These calculated values have been blurred a little, so none is exact

[approximate HSE06] α-Al2O3, beryllium at an aluminum site: energy of the +2/+1 transition below the conduction band bottom = 8.53 eV
[approximate HSE06] cubic BN, empty B lattice site next to C substituting for N (remark: C_N–v_B(-3) may not be converged; C_N–v_B can rearrange into a lower defect): charge transition level (-2/-3) below the conduction band minimum = 1.09 eV
[approximate HSE06] rutile SnO2, Ga_Sn-Ga_Sn pair: transition level below conduction band (0/-1) = 1.92 eV
[approximate HSE06] cubic In2O3, Hf on In's site next to a vacancy of In (remark: the host may rearrange around Hf_In–v_In(+1)): charge transition level (+1/-2) below the conduction band minimum = 0.85 eV
[approximate HSE06] β-Si3N4 (P63/m), B at a Si site paired with Ti in place of one Si atom: CBM-referenced depth of ε(0/-1) = 5.06 eV
[approximate HSE06] polar orthorhombic HfO2, Al_Hf substitutional defect paired with substitutional F on the O site at nearest-neighbour distance (remark: the host may rearrange around Al_Hf–F_O(+2)): ε(+2/+1) measured down from the conduction band edge = 5.82 eV
[approximate HSE06] monoclinic ZrO2, Ta-on-Zr substitution as a nearest neighbour of the Si_Zr substitutional defect: +1/-1 level below the conduction band minimum = 0.91 eV
[approximate HSE06] alpha-quartz SiO2, Al_Si-S_O complex: 0/-1 transition level relative to the CBM (downward) = 4.95 eV
[approximate HSE06] MgO (Fm-3m), N at a site normally held by O as a nearest neighbour of the Mg vacancy (remark: N_O–v_Mg(+3) can rearrange into a lower defect; N_O–v_Mg can rearrange into a lower defect): +3/+1 thermodynamic level below the CBM = 5.35 eV
[approximate HSE06] Hf0.5Zr0.5O2 in hafnia's polar orthorhombic form, with Hf and Zr in alternate (001) planes, Ga_Hf-Sc_Hf complex (remark: Ga_Hf–Sc_Hf(-4) can rearrange into a lower defect; some electrons of Ga_Hf–Sc_Hf(-4) may be the host's own; the host may rearrange around Ga_Hf–Sc_Hf(-4)): E_C − ε(-2/-4) = 0.17 eV
[approximate HSE06] bulk 2H-WS2, complex of a V_W vacancy and a W vacancy (remark: v_W–v_W(-2) may not be converged; v_W–v_W(-3) may not be converged): energy of the -2/-3 transition below the conduction band bottom = -0.22 eV
[approximate HSE06] fluorite CaF2, substitutional La on the Ca sublattice: +1/0 level below the conduction band minimum = 1.14 eV
[approximate HSE06] fluorite CeO2, Sc on Ce's site next to a vacancy of O: transition level below conduction band (+2/+1) = 3.35 eV